Surrogate-model predictions

ML-predicted r2SCAN+rVV10 predicts that body-centered cubic Mo(110) with a cubic Yb(111) overlayer has a work of separation of 2.8 J/m².
ML-predicted r2SCAN+rVV10 gives I41/amd ScPO4(110) on Fm-3m Li2O(111) a work of separation of 0.5 J/m².
ML-predicted r2SCAN+rVV10 gives CuAu-I-type MnPt(110) with a hexagonal Be(10-10) overlayer a work of separation of 3.9 J/m².
ML-predicted r2SCAN+rVV10 predicts that tetragonal Rb2HgO2(110) with a tetragonal BaMoO4(101) overlayer has a work of separation of 0.7 J/m².
ML-predicted r2SCAN+rVV10 gives monoclinic Ni3Sn4(100) with a body-centered cubic Ta(100) overlayer a work of separation of 4.1 J/m².
ML-predicted r2SCAN+rVV10 gives orthorhombic Sb2Se3(100) with a face-centered cubic Pd(110) overlayer (remark: this method failed a lab check: work of separation) a work of separation of 2.1 J/m².
ML-predicted r2SCAN+rVV10 gives cubic MgSe2(110) with a MAX-phase Ti2GaN(10-10) overlayer (remark: this method failed a lab check: work of separation) a work of separation of 1.9 J/m².
ML-predicted r2SCAN+rVV10 gives I4/mmm Pt2Si(100) on P4/mmm TiAl(101) a work of separation of 3.7 J/m².
ML-predicted r2SCAN+rVV10 predicts that tetragonal CuGaSe2(110) with a cubic ScAl3(110) overlayer (remark: this method failed a lab check: work of separation) has a work of separation of 1.7 J/m².
ML-predicted r2SCAN+rVV10 gives trigonal BiPO4(10-10) with a monoclinic SrSiO3(10-1) overlayer a work of separation of 1.3 J/m².
ML-predicted r2SCAN+rVV10 predicts that cubic AgCl(100) with a cubic Rb2S(110) overlayer has a work of separation of 0.8 J/m².
ML-predicted r2SCAN+rVV10 predicts that orthorhombic YSi(010) with a tetragonal Cr5B3(112) overlayer has a work of separation of 3 J/m².
ML-predicted r2SCAN+rVV10 predicts that tetragonal YSi2(001) with a cubic ScPt3(111) overlayer has a work of separation of 3.2 J/m².
ML-predicted r2SCAN+rVV10 gives orthorhombic PtSi(011) with a cubic YP(100) overlayer a work of separation of 1.4 J/m².
ML-predicted r2SCAN+rVV10 predicts that rhombohedral Al2O3(0001) with a rhombohedral Pt3Te4(0001) overlayer (remark: this method failed a lab check: work of separation) has a work of separation of 0.5 J/m².
ML-predicted r2SCAN+rVV10 predicts that P63/mmc Ta3AlC2(0001) on P63mc CuI(10-10) (remark: this method failed a lab check: work of separation) has a work of separation of 1.5 J/m².
ML-predicted r2SCAN+rVV10 predicts that tetragonal HgCdTe2(001) [zincblende (100)] with a cubic YNiBi(110) overlayer has a work of separation of 1.1 J/m².
ML-predicted r2SCAN+rVV10 predicts that pyrite-type PdAs2(111) with a MgCu2-type YNi2(111) overlayer has a work of separation of 3.9 J/m².
ML-predicted r2SCAN+rVV10 gives cubic HfO2(110) with a cubic Ir(111) overlayer (remark: this method failed a lab check: work of separation) a work of separation of 1.6 J/m².
ML-predicted r2SCAN+rVV10 gives A15 Cr3Si(100) with a cubic CoSi(100) overlayer a work of separation of 4.7 J/m².
ML-predicted r2SCAN+rVV10 gives tetragonal MnPd(101) with a cubic ThN(100) overlayer a work of separation of 2.4 J/m².
ML-predicted r2SCAN+rVV10 predicts that monoclinic HfZrO4(10-2) [ferroelectric hafnia (210)] with an orthorhombic CaNb2O4(010) overlayer has a work of separation of 1.8 J/m².
ML-predicted r2SCAN+rVV10 predicts that B1 KF(100) with a tetragonal Th2N2Te(101) overlayer has a work of separation of 0.7 J/m².
ML-predicted r2SCAN+rVV10 gives hexagonal GaS(0001) with a cubic NbRuSb(110) overlayer a work of separation of 0.7 J/m².